Crystal & Symmetry & Method & Result \\
\hline
La3AlSe6 & Cmc21 & ML-r2SCAN & predicted least direct gap 2.32 eV \\
trigonal NaCaBi₆ & P3̄m1 & ML-r2SCAN & volume 33.4 Å³ per atom \\